Estimates for ideal, clean interfaces

{"compound": "I4/mmm MoSi2(101) on Pm-3m Ti3AlN(100)", "method": "ML-r2SCAN+rVV10", "work of separation [J/m²]": 3.25}
{"compound": "Pd₃Sn(100) deposited on SrZnO₂(001)", "method": "ML-r2SCAN+rVV10", "remark": "this method failed a lab check: work of separation", "work of separation [J/m²]": 1.65}
{"compound": "BaSnF₆(112̄0) deposited on CaF₂(110)", "method": "ML-r2SCAN+rVV10", "work of separation [J/m²]": 0.44}
{"compound": "P63/mcm Ta5N6(10-10) on P42/nmc HfO2(001)", "method": "ML-r2SCAN+rVV10", "remark": "this method failed a lab check: work of separation", "work of separation [J/m²]": 2.83}
{"compound": "P4/mmm PdHg(101) on P42/mnm RuO2(110)", "method": "ML-r2SCAN+rVV10", "work of separation [J/m²]": 1.24}
{"compound": "MgAg(100) deposited on Mo₅Si₃(100)", "method": "ML-r2SCAN+rVV10", "work of separation [J/m²]": 2.64}
{"compound": "body-centered cubic W(110) deposited on WC(101̄0)", "method": "ML-r2SCAN+rVV10", "work of separation [J/m²]": 5.9}
{"compound": "Sm(0001) deposited on K(111)", "method": "ML-r2SCAN+rVV10", "work of separation [J/m²]": 0.6}
{"compound": "Pt₂Si₃(0001) deposited on triclinic HfZrO₄(101) [baddeleyite (-101)]", "method": "ML-r2SCAN+rVV10", "remark": "this method failed a lab check: work of separation", "work of separation [J/m²]": 1.67}
{"compound": "Mo₃B₂(201) deposited on Pr₂O₂Te(103)", "method": "ML-r2SCAN+rVV10", "remark": "this method failed a lab check: work of separation", "work of separation [J/m²]": 1.73}
{"compound": "Pm-3m FeRh(100) on P63/mmc MoSe2(0001)", "method": "ML-r2SCAN+rVV10", "remark": "this method failed a lab check: work of separation", "work of separation [J/m²]": 1.68}
{"compound": "Be(0001)/Ta-terminated TaN(0001) (tungsten carbide type) interface", "method": "ML-r2SCAN+rVV10", "remark": "this method has passed no lab check, and failed one on pairs that react", "work of separation [J/m²]": 5}
{"compound": "Ag(111)/TaN-terminated TaN(101̄1) (tungsten carbide type) interface", "method": "ML-r2SCAN+rVV10", "remark": "this method has passed no lab check, and failed one on pairs that react", "work of separation [J/m²]": 2.07}
{"compound": "InGaAs₂(100) [zincblende (110)] deposited on AgAlS₂(101)", "method": "ML-r2SCAN+rVV10", "work of separation [J/m²]": 0.82}
{"compound": "P63mc MoN(11-20) on Pnma LaBO3(011)", "method": "ML-r2SCAN+rVV10", "remark": "this method failed a lab check: work of separation", "work of separation [J/m²]": 1.76}
{"compound": "PdHg(101) deposited on CaAg(001)", "method": "ML-r2SCAN+rVV10", "work of separation [J/m²]": 1.96}
{"compound": "PbSe(110) deposited on CdZnTe₂(100) [zincblende (110)]", "method": "ML-r2SCAN+rVV10", "work of separation [J/m²]": 0.74}
{"compound": "NbB(010) deposited on Co₂AlSi₂(0001)", "method": "ML-r2SCAN+rVV10", "work of separation [J/m²]": 4.53}
{"compound": "I4/mcm Fe2B(101) on P3221 SiO2(01-11)", "method": "ML-r2SCAN+rVV10", "remark": "this method failed a lab check: work of separation", "work of separation [J/m²]": 1.61}
{"compound": "P4/nmm InBi(102) on Fd-3m LaPt2(111)", "method": "ML-r2SCAN+rVV10", "work of separation [J/m²]": 1.87}
{"compound": "hexagonal YSi₂(101̄0) deposited on SmRh(110)", "method": "ML-r2SCAN+rVV10", "work of separation [J/m²]": 2.68}
{"compound": "P6/mmm VB2(10-12) on P4/mbm YB4(100)", "method": "ML-r2SCAN+rVV10", "work of separation [J/m²]": 2.69}
{"compound": "I-42d CdSnP2(110) on I-42d CuInSe2(110)", "method": "ML-r2SCAN+rVV10", "work of separation [J/m²]": 1.32}
{"compound": "NbC(100) deposited on BaMg₂As₂(0001)", "method": "ML-r2SCAN+rVV10", "remark": "this method failed a lab check: work of separation", "work of separation [J/m²]": 0.92}